Calculated results with some random noise added

monoclinic HfO2 (space group P21/c), interstitial He (He_i) diffusion, q=0; approximate HSE06; migration energy in the (1 0 0) plane: 1.79 eV